These notes report only estimates from a machine-learned model of what the named methods would give, not calculations or measurements. Some random noise has been added.

Checked the surrogate r2SCAN bulk-to-interface segregation energy for the Al_i defect placed at the Yb-on-Si(110) interface (remark: an idealized interface) and got -2.8 eV.
Density functional theory with surrogate HSE06 puts the association energy (energy released on pairing, with all species neutral) for the S interstitial in the first coordination shell of Si on the O sublattice in rhombohedral LaAlO3 at about 4.30 eV.
For reference, the surrogate HSE06 neutral complex binding energy for Si with substitutional Ta on the Si site sitting right next to one Cr atom in an interstitial position is 1.8 eV.
The predicted relaxed work of separation (impurity left on the energetically preferred surface) for the Pt(111)/PbF2(111) (fluorite structure) interface with Ti impurities at 1.0e15 cm⁻² (remark: not checked against measurements), using surrogate r2SCAN, is 2.1 J/m2.
If you need the impurity-modified work of separation for a layer of Au(111) on a substrate of Ta-ended Ta2N(0001) (ε-Fe2N structure) with Mg at an areal density of 2.1 nm^-2 sandwiched between them (remark: this method has passed no lab check, and failed one on pairs that react), surrogate r2SCAN+rVV10 gives 3.94 J/m2.
Result for Ge (Fd-3m) with the Ni-on-Ge substitution sitting right next to one Ru atom in an interstitial position, surrogate HSE06 level, neutral-pair binding energy (positive when the pair is more stable than its separate neutral parts): about 1.8 eV.
As for a single Ru interstitial next to substitutional Fe in germanium (remark: all defects neutral), the binding energy with surrogate HSE06 comes out at 1.8 eV.
In the surrogate HSE06 description of one Ru atom in an interstitial position and one Al atom in an interstitial position in adjacent positions in the silicon lattice (remark: all defects neutral), the pair binding energy is 0.8 eV.
Within the surrogate r2SCAN approximation, the work of separation (relaxed, with the impurity staying on whichever surface gives the lower energy) for the Na(110)/tetragonal zirconia-type ZrO2(101) interface after the addition of 0.67 ML of H (remark: not checked against measurements) takes the value 1.2 J/m2.
Entry for Sb on the O sublattice as a nearest neighbour of the V_Mg defect in MgO: surrogate HSE06 defect-pair binding energy (all species neutral, positive for attraction) = 3.8 eV.
We report the surrogate HSE06 defect-defect binding energy for the nearest-neighbour pair of O at a site normally held by Si and a single Hf atom replacing Si in silicon (remark: all defects neutral) as 2.61 eV.
